Estimates, from a fitted model

# ML-estimated Debye temperature Θ_D [K]; ML-estimated highest phonon frequency [cm-1]
Ce1 P2 Pt2 is 260 400
SrGa0.28Al0.72Ge is 280 350
Ge2 Ni1 Sb3 is 270 240
Ca2Ag6P5 is 230 330
P4 Pd1 Yb1 is 340 450
SrGa0.54Al0.46Ge is 280 330
Cu12 La2 Mg3 Sc3 is 290 280
ErNi4P2 is 420 400
Cu2 S3 Te1 is 260 370
Al1 Cu7 Pd3 Sn2 Y1 is 290 300
LaFe3Al is 290 340
Ce2 Ge5 Os3 is 270 280
TbSn1.6Ge0.4 is 250 190
Ce1 Cr1 Rh3 is 240 260
Ag1 As4 Ba5 Ge2 Sb1 is 210 240
Co12.9Ir0.1Pb9 [C2/c] is 220 240
Ag1 Ni4 Sc1 is 370 330
HoSiCl [P-62m] is 280 400
Ti3In0.4Ga0.6 is 400 300
C2 Ge1 Zn3 is 400 740
Al1 Na1 S4 is 300 540
Y3Ge is 280 180
Li2C1.9Co0.1 is 550 1700
In1 Pd2 Tm1 is 230 190